Estimates for ideal, clean interfaces

[ML-r2SCAN+rVV10] β-W(111) on trigonal Pr₂O₂S(0001) (remark: this method failed a lab check: work of separation): interfacial work of separation = 2.61 J/m2
[ML-r2SCAN+rVV10] tetragonal Zr₂Si(001) on rhombohedral KHoS₂(0001) (remark: this method failed a lab check: work of separation): interfacial work of separation = 0.38 J/m2
[ML-r2SCAN+rVV10] cubic Ir(110) on cubic GaN(110) (remark: this method failed a lab check: work of separation): interfacial work of separation = 2.94 J/m2
[ML-r2SCAN+rVV10] fluorite-type NiSi₂(111) on B2 HoMg(100): interfacial work of separation = 3.12 J/m2
[ML-r2SCAN+rVV10] tetragonal Zr₃Te(110) on Heusler Co₂MnGe(110): interfacial work of separation = 4.04 J/m2
[ML-r2SCAN+rVV10] InSe(0001) (P-6m2) on cubic Rb₂PtCl₆(111): interfacial work of separation = 0.23 J/m2
[ML-r2SCAN+rVV10] I4/mcm CuAl2(101) on I4/mmm In(110): interfacial work of separation = 1.45 J/m2
[ML-r2SCAN+rVV10] fcc Pt(100) on cubic Pd₃Sn(110): interfacial work of separation = 3.7 J/m2